Estimates for ideal, clean interfaces

Q: What does surrogate r2SCAN+rVV10 give for an YNi2(100)/gallium arsenide (100) stack (remark: this method failed a lab check: work of separation)?
A: The work of separation is 2.64 J/m².

Q: What does surrogate r2SCAN+rVV10 give for a V3S(110)/titanium diantimonide (101) stack?
A: The work of separation is 2.26 J/m².

Q: What does surrogate r2SCAN+rVV10 give for a hexagonal carbon(0001)/niobium iron antimonide (110) stack (remark: this method failed a lab check: work of separation)?
A: The work of separation is 0.33 J/m².

Task: estimate the surrogate r2SCAN+rVV10 result for a copper vanadium selenide (110)/Bi2Al4O9(010) stack.
Answer: work of separation 0.85 J/m²

Task: estimate the surrogate r2SCAN+rVV10 result for a scandium antimonide (100)/lithium(110) stack.
Answer: work of separation 1.47 J/m²

Task: estimate the surrogate r2SCAN+rVV10 result for a PtSn(10-11)/AlB2-type yttrium disilicide (10-10) stack.
Answer: work of separation 2.67 J/m²

Task: estimate the surrogate r2SCAN+rVV10 result for a Ta2Se(001)/ruthenium diboride (001) stack.
Answer: work of separation 1.47 J/m²

Q: What does surrogate r2SCAN+rVV10 give for a platinum(110)/thorium(100) stack?
A: The work of separation is 5.79 J/m².

Task: estimate the surrogate r2SCAN+rVV10 result for a palladium monotelluride (10-10)/Ti8Se3(20-1) stack.
Answer: work of separation 3.1 J/m²

Q: What does surrogate r2SCAN+rVV10 give for vanadium(110) on calcium oxide (110) (rock salt structure) (remark: this method failed a lab check: a work of adhesion's change between two substrates)?
A: The work of separation is 2.31 J/m².

Task: estimate the surrogate r2SCAN+rVV10 result for a niobium tetratelluride (100)/Ni2In3(01-11) stack.
Answer: work of separation 0.98 J/m²

Task: estimate the surrogate r2SCAN+rVV10 result for a tantalum(110)/yttrium niobate (010) stack (remark: this method failed a lab check: work of separation).
Answer: work of separation 1.75 J/m²

Task: estimate the surrogate r2SCAN+rVV10 result for Fm-3m ZrO2(111) on P-3m1 CaZn2As2(0001).
Answer: work of separation 0.57 J/m²

Task: estimate the surrogate r2SCAN+rVV10 result for a barium germanate (001)/palladium tetrafluoride (010) stack.
Answer: work of separation 1.38 J/m²

Q: What does surrogate r2SCAN+rVV10 give for a V3Sb(110)/hafnium nitride (100) stack?
A: The work of separation is 4.2 J/m².

Q: What does surrogate r2SCAN+rVV10 give for P63/mmc Hf(0001) on P-3m1 MgAl2C2(0001) (remark: this method failed a lab check: work of separation)?
A: The work of separation is 2.34 J/m².

Q: What does surrogate r2SCAN+rVV10 give for P63/mmc CuScO2(11-20) on Pm-3m PbTiO3(110)?
A: The work of separation is 1.58 J/m².

Q: What does surrogate r2SCAN+rVV10 give for I4/mmm Ca4As2O(001) on I41/amd HfSiO4(110)?
A: The work of separation is 0.6 J/m².

Q: What does surrogate r2SCAN+rVV10 give for a lead sesquioxide (100)/BiGaO3(001) stack?
A: The work of separation is 0.67 J/m².

Task: estimate the surrogate r2SCAN+rVV10 result for a lead chlorofluoride (001)/tetragonal zirconia(001) stack.
Answer: work of separation 0.31 J/m²

Task: estimate the surrogate r2SCAN+rVV10 result for thallium(0001) on TiAl-terminated Ti3AlN(001) (antiperovskite structure) (remark: this method has passed no lab check, and failed one on pairs that react).
Answer: work of separation 1.56 J/m²

Q: What does surrogate r2SCAN+rVV10 give for Pnma PbBr2(001) on R3m InSe(0001)?
A: The work of separation is 0.19 J/m².

Task: estimate the surrogate r2SCAN+rVV10 result for a Sc5Si3(0001)/magnesium diboride (0001) stack.
Answer: work of separation 4.34 J/m²

Task: estimate the surrogate r2SCAN+rVV10 result for a Ru2B3(10-12)/neodymium antimonide (100) stack.
Answer: work of separation 2.39 J/m²